At the ML-r2SCAN meta-GGA level, HfTi₂Mo (P4/mmm) shows a shear modulus μ of 31 GPa.
According to ML-r2SCAN meta-GGA, a neutral Mn vacancy in Mg2MnCo5B2 (P4/mbm) (Mn-rich) has a formation energy of 2.2 eV.
According to ML-r²SCAN+rVV10, monolayer h-BN on Cu3Au(111) has an unrelaxed work of separation W_sep of 0.4 J/m^2.
According to ML-HSE06 hybrid DFT, CaMnSiS₄ (Pmn2₁) has a predicted Eg of 3.5 eV.
According to ML-r²SCAN+rVV10 with HSE06 band edges, NaCl-type NaI (100) contacted by hexagonal Ta₄AlC₃ (0001) (remark: this method failed a lab check) has an electron Schottky barrier of 0.8 eV.
At the ML-r2SCAN meta-GGA level, Mn2PdGa (Cmmm) shows a bulk modulus K of 114 GPa.
At the ML-HSE06 hybrid DFT level, ordered Pd₂OBr₀.₂₅Cl₁.₇₅ (P1) shows a predicted Eg of 1.9 eV.
At the ML-r2SCAN meta-GGA level, ScTi₈Mo₄N₁₆ (P4/mmm) shows a predicted Eg of 0.0 eV.
According to ML-HSE06 hybrid DFT, the (112) surface of BaY2MnSe5 (I4/mcm) (from the bulk band edges) has a valence band maximum below the vacuum level of 5.7 eV.
According to ML-HSE06 with spin–orbit coupling, the junction between Zn₀.₅Cd₀.₅Se and InAs on Ge(110) (remark: this method failed a lab check) has a VBM of Zn₀.₅Cd₀.₅Se relative to InAs of -1.1 eV.
At the ML-r2SCAN meta-GGA level, amorphous Si₀.₄₈Al₀.₄Sc₀.₁₂O₀.₈₇N₀.₅₈ (remark: a learned potential made the glass) shows a formation energy of -2.3 eV per atom.
According to ML-r²SCAN+rVV10, P4/nmm LaOF(101) on P212121 BaGeO3(001) (remark: this method failed a lab check) has an interface separation energy of 0.7 J/m^2.
According to ML-HSE06 with spin–orbit coupling, the junction between In₀.₈₇₅Ga₀.₁₂₅As and Al₀.₆₂₅Ga₀.₃₇₅As₀.₁₈₇₅Sb₀.₈₁₂₅ on InP(001) (remark: this method failed a lab check) has a VBM of In₀.₈₇₅Ga₀.₁₂₅As relative to Al₀.₆₂₅Ga₀.₃₇₅As₀.₁₈₇₅Sb₀.₈₁₂₅ of -0.4 eV.
At the ML-r2SCAN meta-GGA level, largely disordered BeMg on amorphous HfO2 with 4.5 O/nm² between them (remark: a learned potential made the glass) shows an unrelaxed work of separation of 3.5 J/m^2.
At the ML-r²SCAN+rVV10 level, Hf (0001) in contact with Zr-ended Zr₂SnC (0001) (remark: this method failed a lab check) shows a work of interfacial separation per unit area of 3.9 J/m^2.
According to ML-r²SCAN+rVV10, TiS₂/1L-Bi₂Te₃ has an unrelaxed work of separation W_sep of 0.3 J/m^2.
At the ML-r2SCAN meta-GGA level, Ti8MnAlB4N6 (R-3m) shows a shear modulus μ of 187 GPa.
At the ML-r²SCAN+rVV10 level, GeSnTe₃ (P3̄1m) shows a bulk modulus K of 26 GPa.
At the ML-r2SCAN meta-GGA level, PtGaAuZn (Pmmm) shows a predicted Eg of 0.0 eV.
According to ML-r²SCAN+rVV10, C₆H₉N₇O₃ (P1̄) has a hole effective mass mh* of 8 m₀.
According to ML-r2SCAN meta-GGA, c-BN (001) with a TiZn₃ overlayer has an energy per unit interface area of 3.1 J/m^2.
At the ML-HSE06 hybrid DFT level, Zr₂TiO₃ (P6̄) shows a predicted Eg of 0.0 eV.
At the ML-r2SCAN meta-GGA level, Ti₃Ga₄ (C2/m) shows a shear modulus μ of 70 GPa.
At the ML-r²SCAN with HSE06 band edges level, InAlP₂ (110) with a Hf₂Au overlayer (remark: this method failed a lab check) shows an electron Schottky barrier of 0.9 eV.